# Machine-learning estimates

## MoRh deposited on a-HfO2, with 7 O/nm² at the interface
ML-r2SCAN meta-GGA results
remark: a learned potential made the glass
unrelaxed W_sep: 2.61 J/m²

## largely disordered PtSc deposited on a-Al2O3
ML-r2SCAN meta-GGA results
remark: a learned potential made the glass
unrelaxed W_sep: 3.79 J/m²

## largely disordered IrTi deposited on a-HfSiO4
ML-r2SCAN meta-GGA results
remark: a learned potential made the glass
unrelaxed W_sep: 3.01 J/m²

## crystalline Mo3Mg deposited on a-ZrO2
ML-r2SCAN meta-GGA results
remark: a learned potential made the glass
unrelaxed W_sep: 2.74 J/m²

## crystalline Nb3ScN4 deposited on a-ZrO2
ML-r2SCAN meta-GGA results
remark: a learned potential made the glass
unrelaxed W_sep: 2.13 J/m²

## Pt3Cu deposited on a-Al2O3
ML-r2SCAN meta-GGA results
remark: a learned potential made the glass
unrelaxed W_sep: 1.35 J/m²

## Pb3Sc deposited on a-Al2O3
ML-r2SCAN meta-GGA results
remark: a learned potential made the glass
unrelaxed W_sep: 0.94 J/m²

## Mg3Hf deposited on a-SiO2
ML-r2SCAN meta-GGA results
remark: a learned potential made the glass
unrelaxed W_sep: 1.19 J/m²

## Ti3Mo deposited on a-HfO2, with 4.5 O/nm² at the interface
ML-r2SCAN meta-GGA results
remark: a learned potential made the glass
unrelaxed W_sep: 3.65 J/m²

## ZrSi deposited on a-HfO2, with 4.5 O/nm² at the interface
ML-r2SCAN meta-GGA results
remark: a learned potential made the glass
unrelaxed W_sep: 3.30 J/m²

## crystalline MoAlC2 deposited on a-ZrO2, with 7 O/nm² at the interface
ML-r2SCAN meta-GGA results
remark: a learned potential made the glass
unrelaxed W_sep: 3.34 J/m²

## largely disordered Ni3Zr deposited on a-Al2O3, with 7 O/nm² at the interface
ML-r2SCAN meta-GGA results
remark: a learned potential made the glass
unrelaxed W_sep: 2.99 J/m²

## Co3Pb deposited on a-SiO2
ML-r2SCAN meta-GGA results
remark: a learned potential made the glass
unrelaxed W_sep: 0.04 J/m²

## crystalline MoRe deposited on a-Al2O3, with 2 O/nm² at the interface
ML-r2SCAN meta-GGA results
remark: a learned potential made the glass
unrelaxed W_sep: 2.09 J/m²

## RuTc on amorphous ZrO2
ML-r2SCAN meta-GGA results
remark: a learned potential made the glass
unrelaxed W_sep: 2.45 J/m²

## Al3Ir deposited on a-Al2O3
ML-r2SCAN meta-GGA results
remark: a learned potential made the glass
unrelaxed W_sep: 1.78 J/m²